Learned estimates of DFT results for real and hypothetical materials (not first-principles results).

[ML-HSE06] rhombohedral Ca4ZnTe5 in R-3m, (0001) facet, from the bulk band edges: ionisation energy = 5.56 eV
[ML-r²SCAN+U and HSE06] rhombohedral Sr3MgMnO6 in R-3c: ion-clamped dielectric constant = 3.96
[ML-r2SCAN] AlSiN glass (atomic ratio Al:Si:N = 17:46:37) (remark: a learned potential made the glass): per-atom formation energy = -0.75 eV/atom
[an ML model of a dielectric-dependent hybrid+SOC] β-In0.25Ga1.75O3/β-Al1.25In0.25Ga0.5O3 on β-In0.25Ga1.75O3(−201) (remark: this method failed a lab check): barrier height for electrons going from the first layer to the second layer = 0.75 eV
[ML-r²SCAN with HSE06's shift] Si–Ti–Ge–O–N glass (24.4 at.% Si, 12.6 at.% Ti, 5 at.% Ge, 5.8 at.% O and 52.2 at.% N) (remark: a learned potential made the glass; this method failed a lab check): predicted Tauc gap = 3.17 eV
[ML-HSE06] hexagonal RbTmCl3 in P6_3/mmc (remark: 4f levels left out): predicted VBM–CBM gap = 0.31 eV
[ML-r²SCAN+rVV10] amorphous Ni76Nb24 oxide (remark: a learned potential made the glass): per-atom formation energy = -2.02 eV/atom
[an ML model of a dielectric-dependent hybrid+SOC] lead titanate/barium stannate heterojunction grown on SrTiO3(001) (remark: this method failed a lab check): barrier height for holes going from the first layer to the second layer = 1.78 eV